Rough figures, taken from calculations and perturbed at random.

For the W_sep (unrelaxed) for a-SiO2 covered by CrTi (remark: a learned potential made the glass), the approximate r²SCAN value is 2.6 J/m2.
In this work, the (2+/1+) double donor level above the valence band for substitutional Ga on the Hf site complexed with substitutional Ti on the Hf site in monoclinic ZrHfO4 (#7, atomically ordered alloy) (remark: the host may rearrange around Ga_Hf–Ti_Hf(+1); the host may rearrange around Ga_Hf–Ti_Hf(+2)) at the approximate PBE0 level is 0.94 eV.
For Co migration by the vacancy mechanism in Pt (Fm-3m, fcc, on Pt's site, paired with a vacancy of Pt) (remark: In r2SCAN the guest polarises the host, so that the supercell has 24 Bohr magnetons at the lowest form, and 20 at the saddle; The program warned of saddle_point at the lowest form or on the highest hop, so an electronic state may not be the lowest), the diffusional activation energy at the approximate r²SCAN level of theory is 1.88 eV.
The binding energy Eb for Fermi level at the valence band maximum (positive if bound) that approximate HSE assigns to substitutional B on the Ga site complexed with a missing N atom in wurtzite GaN is 1.9 eV.
The approximate r²SCAN+rVV10 with HSE06 band edges value of the electron Schottky barrier for an orthorhombic SrSn (010)/hexagonal Sc2O2S (0001) stack (remark: this method failed a lab check: a barrier's change between two metals on one substrate) is about 0.38 eV.
The table lists the approximate r²SCAN band line-up shift (Si0.75Ge0.25 minus Si) for Pb in place of Ge or Si at the interface of Si0.75Ge0.25 on Si(001) (1.69×10¹⁴ per cm²) (remark: the alloy is an ordered stand-in) as 0.00 eV.
Next is the GaSb0.5As0.5–AlSb0.6875As0.3125 heterointerface, coherently strained to (001)-oriented In0.625Ga0.375As, where approximate HSE06 + SOC puts the valence-band edge of the first layer above that of the second layer at 0.2 eV.
We consider Bi on Si's site next to interstitial Cl in diamond cubic Si (Fd-3m), for which the approximate HSE binding energy Eb for neutral pair from neutral constituents (positive if bound) is 0.81 eV.
Checked the approximate r²SCAN+rVV10 with HSE06 band edges valence-band edge of the bottom layer above that of the top layer for SnS on ZrNCl (remark: unreliable, as it has next to no gap; this method failed a lab check: barrier for holes) and got about -2.2 eV.
For substitutional Ge on the Y site complexed with the H interstitial in cubic Y2O3 (#206), the (2+/0) transition level above the valence band expected from approximate r²SCAN is about 2.35 eV.
The value we adopt for the approximate r²SCAN+rVV10 with HSE06 band edges valence-band edge of the bottom layer above that of the top layer of arsenene/GaSe bilayer (remark: this method failed a lab check: barrier for holes) is -0.7 eV.
For the metastable (2+/1+) double donor level below the conduction band of substitutional Mg on the Hf site complexed with a missing O atom in o-HfO2 (#29) (remark: the host may rearrange around Mg_Hf–v_O(+2)), approximate HSE yields about 4.42 eV.
For Al with Ta in solid solution (650 K), we find the approximate r²SCAN free energy of solute segregation to grain boundaries to be about -0.21 eV.
